ML estimates for real and hypothetical materials (not calculations):

Crystal; Space group; Case; Theory; Remark; Result
LaInS₃; I4₁/amd; -; ML-r2SCAN, averaged at 300 K, over all directions; -; avg. mh* 1.31 m₀
germanium-silicon-arsenic glass (34 at.% Ge, 58 at.% Si and 8 at.% As); -; -; ML-r2SCAN+D3; a learned potential made the glass; estimated gap without tail states 1.64 eV
crystalline W₃Pt gate on a-Al₂O₃; -; -; ML-DFT (r2SCAN); "a learned potential made the glass; this method failed a lab check"; gate electrode EWF 4.62 eV
BaCa₄Au₂O₈; I4/mmm; Li_Ca; ML-r2SCAN with HSE06 band edges; further charges may be stable; (+1/0) CTL above the VBM 0.41 eV
Ba₃As₁₄; P2₁/c; Mo_As; ML-r2SCAN+rVV10 with HSE06 band edges; further charges may be stable; (0/-1) CTL above the VBM 1.16 eV
rhombohedral AlF₃ (101̄4) on trigonal La₂O₃ (0001); -; -; ML-r2SCAN+rVV10 with HSE06 band edges; -; valence-band edge of AlF₃ above that of La₂O₃ -4.59 eV
WSSe monolayer (S side down) on a Ru (101̄1) electrode; -; -; ML-r2SCAN+rVV10 with HSE06 band edges; this method failed a lab check; n-SBH 0.74 eV
Ca₂CuAu₆; P3̄m1; -; ML-DFT (r2SCAN); -; formation energy -0.51 eV per atom
crystalline Lu gate on a-Al₂O₃; -; -; ML-DFT (r2SCAN); "a learned potential made the glass; this method failed a lab check"; gate electrode EWF 3.32 eV
Ga2FeGeRhO8; P21/c; -; ML-HSE06, on the structure from r2SCAN+U; -; electronic dielectric constant 4.69
AlGa2Ir6O18; Imm2; -; ML-hybrid DFT (HSE06); -; estimated energy gap 0.00 eV
Sr₀.₅Pb₀.₅TiO₃/Ba₀.₅Sr₀.₅TiO₃, strained to LaAlO₃ (001); -; -; an ML model of a dielectric-dependent hybrid + spin-orbit coupling; this method failed a lab check; valence-band edge of Sr₀.₅Pb₀.₅TiO₃ above that of Ba₀.₅Sr₀.₅TiO₃ 1.04 eV
hexagonal perovskite Ba₅Nb₄O₁₅ (0001) on ε-GaSe (0001); -; -; ML-r2SCAN+rVV10 with HSE06 band edges; -; valence-band edge of Ba₅Nb₄O₁₅ above that of GaSe -0.74 eV
Sn2OClF; Cmme; -; ML-DFT (r2SCAN); -; hole effective mass mp* 1.10 m₀
K2NaLuP2; Ibam; P on Lu's site; ML-hybrid DFT (HSE06); further charges may be stable; (+1/0) CTL above the VBM 0.76 eV
Mg3MnTe4; Pmn21; -; ML-r2SCAN+rVV10 and HSE06; -; static relative permittivity 7.4